Estimates, from a fitted model

# ML-estimated fundamental gap [eV]; ML-estimated bulk modulus B [GPa]; ML-estimated linear thermal expansion coefficient [10⁻⁶/K]
Bi2Te2.9S0.1: 0.19 35.0 15.2
Li1.92Na0.08Au2GeS6: 2.05 29.4 16.4
CeHoS3: 1.31 84 12.5
BaMn1.6Zn0.4Sb2: 0.33 40.4 16.7
La0.99Gd0.01BS3: 2.95 57 12.8
Cd3KP0.25Ta0.75S6: 2.48 30.4 15.3
GeO2Se2Sr2: 2.88 52 13.6
KNa2O4V: 3.79 42.9 24.2
C2CuRb2: 2.98 24.1 24.0
Cr2NiSe4: 0.63 66 13.5
Tm0.75La0.25CrO3: 3.04 200 8.7
K2Ba0.4Sr0.6Nb2O7 [I4/mmm]: 3.37 95 13.4
InFeZnO4: 2.22 174 7.5
Ba3Bi6Ge4N2O17: 2.78 59 10.1
GaSe0.67Te0.33: 1.79 34.7 10.2
NaY0.5Nd0.5S2: 3.63 46.6 16.6
Gd2MgTiO6: 4.06 157 9.5
BaH6C4O6 [P21/c]: 5.11 21.6 24.2
CsCu2S6Te: 1.82 26.7 18.9
KYSe1.25S0.75: 3.42 43.1 15.8
Na3NbS3.8Se0.2 [P-43m]: 2.83 22.9 31.4
KCaCl3 (potassium calcium trichloride): 7.62 23.7 29.3
CrB2Pb6O11.8S0.2: 2.21 47.3 17.1
EuMnO4: 1.89 111 8.2